# Approximate values from a learned model for known or invented materials (not calculations)

Within ML-r²SCAN with HSE06 band edges, the V_Te defect in YAuTe2 (P-42_1m, tetragonal) (remark: further charges may be stable) is found to have a trap level E_t − E_v (0/-1) of 0.85 eV.

Within ML-r2SCAN, non-crystalline Ni0.5Co0.31Y0.19 (remark: a learned potential made the glass) is found to have a dens. of 7.63 g/cc.

Within ML-r²SCAN with HSE06 band edges, ScNi2/SiGe(100) (remark: this method failed a lab check) is found to have an n-SBH of 0.42 eV.

an Au(110) (Fm-3m)/RbLuS2(10-14) (R-3m) Schottky contact was studied in ML-r²SCAN+rVV10 with HSE06 band edges (remark: this method failed a lab check), where its n-SBH equals 1.22 eV.